ML estimates for possibly hypothetical materials:

At the ML-r2SCAN+rVV10 with HSE06 band edges level, the HfZrO4(001) [P-1] [baddeleyite (001)]/SrZrO3(100) [Pm-3m] heterointerface shows a valence band discontinuity ΔE_v (positive if higher in HfZrO4) of -0.51 eV.

At the ML-r²SCAN level, Ca2Ba2Rh (P4/mmm) shows a bare plasma frequency ω_pl of 2.68 eV.

According to an ML model of a learned potential, amorphous silicon lanthanum magnesium oxynitride (Si0.46La0.42Mg0.12O1.215N0.304) has a ρ_mass of 4.58 g/cm³.

At the ML-r2SCAN+rVV10 level, Ca2Sb2Mn2Se3 (P21/c) shows an average electron effective mass of 1.02 m_0.